Machine-learning estimates for materials that may not exist:

crystal & symmetry & functional & normal-incidence reflectivity from ε$_∞$ \\
\hline
GaBiTeO$_6$ & #163 & ML-HSE06 & 0.126 \\
InLiSe$_4$O$_{10}$ & #30 & ML-r²SCAN+U and HSE06 & 0.089 \\
Sr$_4$CaTe$_5$ & #139 & ML-r²SCAN and r²SCAN+rVV10 & 0.161 \\
VNiAgO$_4$ & #19 & ML-r²SCAN+U and HSE06 & 0.140 \\
VSn7H7SCl8 & Pc & ML-r2SCAN & 0.154 \\
Rb4LiSc2CuP4 & I222 & ML-HSE06 & 0.165 \\
Zn$_3$CdAs$_4$O$_{14}$ & #4 & ML-HSE06 & 0.080 \\
CsMg4Cl9 & P63/mmc & ML-HSE06 & 0.0553 \\
LiLaSnO4 & P4/nmm & ML-HSE06 & 0.099 \\
Mn$_2$OBr$_2$ & #139 & ML-r²SCAN+U and HSE06 & 0.108 \\
HoCsSiS$_4$ & #19 & ML-HSE06 & 0.118 \\
Li3Be2Au3F16 & P1 & ML-r2SCAN & 0.0462 \\
TlRbBr$_4$ & #52 & ML-r²SCAN and r²SCAN+rVV10 & 0.088 \\
GeWO$_4$ & #198 & ML-r2SCAN & 0.093 \\
Sr$_4$Cu$_4$O$_4$Mn$_3$S & #160 & ML-HSE06 & 0.164 \\
Li2BaGeSe2S2 & C2 & ML-r2SCAN & 0.137 \\
C5H4LiNO3S & P-1 & ML-r2SCAN & 0.0594 \\
NiTiMgO$_4$ & #2 & ML-HSE06 & 0.118 \\
Lu3AlO6 & Cmc21 & ML-r²SCAN and HSE06 & 0.095 \\
Mg$_2$RaSi$_2$O$_7$ & #44 & ML-r2SCAN & 0.0613 \\
Cu$_2$VO$_7$P & #8 & ML-r²SCAN and HSE06 & 0.099 \\
In$_2$CaP$_2$ & #194 & ML-r2SCAN & 0.269 \\
Ba$_2$CoP$_2$O$_8$ & #14 & ML-HSE06 & 0.0623 \\
BaORuNI & #62 & ML-r2SCAN & 0.223 \\